Machine-learning estimates for possibly hypothetical materials:

Calculations on molybdenum-site niobium in molybdenum(IV) selenide (P6_3/mmc, hexagonal) with ML-r2SCAN+rVV10 with HSE06 band edges (remark: further charges may be stable) yield a (0/-) defect level above the top of the valence band of 0.10 eV. Calculations on arsenic-site carbon in ordered Ca3Ge2As2.4P1.6 (P2_1/c, monoclinic) with ML-r2SCAN with HSE06 band edges (remark: further charges may be stable) yield a (0/-) defect level above the top of the valence band of 0.09 eV.